Properties predicted by machine learning for materials that may not exist (not calculations)

ML-DFT-r2SCAN gives AlGaZn2Sr (Imm2) a bulk modulus K of 60 GPa. ML-r2SCAN+rVV10 predicts that Be2ZnMgSe3S (Pm) has a bulk modulus K of 72 GPa. ML-DFT-r2SCAN predicts that NiZr5 (P4/mmm) has a bulk modulus K of 103 GPa. ML-DFT-r2SCAN predicts that LaFe4Si2 (I4/mcm) has a bulk modulus K of 116 GPa.